Surrogate-model predictions

HfZrO4 in Pc, I-on-O substitution immediately neighbouring a vacancy on the Zr sublattice, an ordered alloy by estimated HSE06 -> energy released by the reaction I_O(+1) + v_Zr(-1) → I_O–v_Zr(0) 4.2 eV
zircon-type HfSiO4, Se_O-Zn_Si pair by surrogate HSE06 (remark: shallow levels aren't counted) -> +3/+2 level, VBM-referenced 0.78 eV
rutile SnO2, 1NN complex of C substituting for O with the La_Sn substitutional defect by ML-estimated HSE06 -> binding energy associated with C_O(+4) + La_Sn(-1) → C_O–La_Sn(+3) 2.46 eV
SiGe in F-43m, interstitially diffusing Re in the 0 charge state, ordered zinc-blende by ML-estimated HSE06 -> kinetic barrier to long-range diffusion 1.4 eV
zinc-blende BAs, Si_B-Ta_B pair by ML-HSE06 (remark: shallow levels aren't counted) -> transition level above valence band (+1/0) 1.81 eV
crystalline InGaZnO4, with Ga and Zn ordered in rows, Ge at a site normally held by Zn adjacent to one Sc atom in place of a host Ga atom by ML-estimated HSE06 -> binding energy with the Fermi level at the valence band's top 0.05 eV
β-Ga2O3 in C2/m, Mg on Ga's site next to Sc on Ga's site by ML-estimated HSE06 -> binding energy (positive if they attract) (Mg_Ga(+1) + Sc_Ga(0) → Mg_Ga–Sc_Ga(+1)) 0.11 eV
GaAs in F-43m, +2 state of interstitial Co atoms, zinc-blende by ML-estimated r2SCAN -> hopping barrier for long-range diffusion 0.47 eV
cuprite Cu2O, nearest-neighbour configuration of Na on the Cu sublattice and one C atom in an interstitial position by ML-predicted HSE06 -> pair binding energy (Na_Cu(0) + C_i(0) → Na_Cu–C_i(0)) 0.46 eV
wurtzite GaN in P63mc, nearest-neighbor pair of a Ga_i interstitial and Be in place of one Ga atom by ML-HSE06 (remark: shallow levels aren't counted) -> +2/0 charge-state transition energy above the VBM 2.94 eV
hexagonal La2O3, Al_La-C_La complex by estimated HSE06 (remark: shallow levels aren't counted) -> position of the +4/+3 level above the VBM 0.38 eV
4H-SiC, first-neighbour pair formed by one Pd atom in place of a host Si atom and the Li interstitial by ML-HSE06 -> binding energy (Fermi level at mid-gap) 1.04 eV